Estimated by a model fitted to DFT

{"compound": "B13C2(01-15)/Re(10-10) interface", "method": "estimated r²SCAN+rVV10", "W_sep [J/m²]": 5.36}
{"compound": "Pt3Te4(0001)/MgWO4(010) interface", "method": "estimated r²SCAN+rVV10", "remark": "this method failed a lab check: work of separation", "W_sep [J/m²]": 0.32}
{"compound": "R-3m KLaO2(10-14) on F-43m CdSe(110)", "method": "estimated r²SCAN+rVV10", "W_sep [J/m²]": 0.56}
{"compound": "NdZn(110)/orthorhombic BiVO4(010) interface", "method": "estimated r²SCAN+rVV10", "remark": "this method failed a lab check: work of separation", "W_sep [J/m²]": 1.99}
{"compound": "Hf3AlN(001)/Cs(100) interface", "method": "estimated r²SCAN+rVV10", "W_sep [J/m²]": 0.66}
{"compound": "Ti2InN(0001)/Sr2TiO4(001) interface", "method": "estimated r²SCAN+rVV10", "remark": "this method failed a lab check: work of separation", "W_sep [J/m²]": 1.21}
{"compound": "In(110)/SrH2(011) interface", "method": "estimated r²SCAN+rVV10", "remark": "this method failed a lab check: work of separation", "W_sep [J/m²]": 0.7}
{"compound": "MgAu(100)/Cr(100) interface", "method": "estimated r²SCAN+rVV10", "W_sep [J/m²]": 2.72}
{"compound": "TbMg(100)/MgO(100) interface", "method": "estimated r²SCAN+rVV10", "remark": "this method failed a lab check: work of separation", "W_sep [J/m²]": 1.02}
{"compound": "rock salt-type NaCl(001)/Sc(0001) interface", "method": "estimated r²SCAN+rVV10", "remark": "this method failed a lab check: a work of adhesion's change between two substrates", "W_sep [J/m²]": 0.52}
{"compound": "PtCoO2(01-12)/ZnGa2O4(100) interface", "method": "estimated r²SCAN+rVV10", "remark": "this method failed a lab check: work of separation", "W_sep [J/m²]": 2.12}
{"compound": "CrSb(10-10)/YSe(100) interface", "method": "estimated r²SCAN+rVV10", "W_sep [J/m²]": 1.16}
{"compound": "ScSb(100)/CuAlTe2(110) interface", "method": "estimated r²SCAN+rVV10", "remark": "this method failed a lab check: work of separation", "W_sep [J/m²]": 0.69}
{"compound": "Pm-3m TbMg(110) on P63mc ZnO(11-20)", "method": "estimated r²SCAN+rVV10", "remark": "this method failed a lab check: work of separation", "W_sep [J/m²]": 2.69}
{"compound": "Im-3m Na(100) on C2/m Ni3Sn4(100)", "method": "estimated r²SCAN+rVV10", "W_sep [J/m²]": 1.42}
{"compound": "P4/mmm FePd(101) on P63/mmc BN(0001)", "method": "estimated r²SCAN+rVV10", "remark": "this method failed a lab check: work of separation", "W_sep [J/m²]": 0.4}
{"compound": "CuAu3(100)/CaAg(001) interface", "method": "estimated r²SCAN+rVV10", "W_sep [J/m²]": 2.56}
{"compound": "sinoite-type Si2N2O(010)/Al(111) interface", "method": "estimated r²SCAN+rVV10", "remark": "this method failed its lab check", "W_sep [J/m²]": 1.91}
{"compound": "Co2MnSi(111)/GaAs(110) interface", "method": "estimated r²SCAN+rVV10", "remark": "this method failed a lab check: work of separation", "W_sep [J/m²]": 2.5}
{"compound": "R-3m Sr3V2O8(0001) on Fm-3m SrTe(100)", "method": "estimated r²SCAN+rVV10", "W_sep [J/m²]": 0.67}
{"compound": "MgB-terminated aluminium diboride-type MgB2(10−14)/Cu(001) interface", "method": "estimated r²SCAN+rVV10", "remark": "this method has passed no lab check, and failed one on pairs that react", "W_sep [J/m²]": 2.78}
{"compound": "TiAl(101) on SnO2(101) (rutile structure)", "method": "estimated r²SCAN+rVV10", "remark": "this method failed a lab check: a work of adhesion's change between two substrates", "W_sep [J/m²]": 4.56}
{"compound": "Rh(111)/PrHg(100) interface", "method": "estimated r²SCAN+rVV10", "W_sep [J/m²]": 4.2}
{"compound": "NiTe2(0001)/Ag3Sn(100) interface", "method": "estimated r²SCAN+rVV10", "W_sep [J/m²]": 0.92}
{"compound": "hexagonal Co(0001)/YPt2(111) interface", "method": "estimated r²SCAN+rVV10", "W_sep [J/m²]": 3.32}
{"compound": "Pm-3m PrCd(111) on R-3m PdCoO2(01-15)", "method": "estimated r²SCAN+rVV10", "W_sep [J/m²]": 3.89}
{"compound": "Co2FeGa(100)/TbHg(110) interface", "method": "estimated r²SCAN+rVV10", "W_sep [J/m²]": 3.12}
{"compound": "Ti2AlN(10-10)/SnO2(101) interface", "method": "estimated r²SCAN+rVV10", "remark": "this method failed a lab check: work of separation", "W_sep [J/m²]": 2.85}
{"compound": "HfMo2(111)/TmTl(111) interface", "method": "estimated r²SCAN+rVV10", "W_sep [J/m²]": 3.73}
{"compound": "I41/a ZrGeO4(112) on R-3m RbDyO2(0001)", "method": "estimated r²SCAN+rVV10", "W_sep [J/m²]": 0.57}
{"compound": "AlP(111)A/BaCu2O2(001) interface", "method": "estimated r²SCAN+rVV10", "W_sep [J/m²]": 1.73}
{"compound": "TaIr3(110)/Ru2Si(001) interface", "method": "estimated r²SCAN+rVV10", "W_sep [J/m²]": 6.14}